Surrogate-model predictions

polar orthorhombic HfO2 (Pca2_1, #29), pair made of a Ta-on-Hf substitution and a Ti-on-Hf substitution by ML-estimated HSE (remark: shallow levels aren't counted) => E(5−/6−) - E_VBM 5.84 eV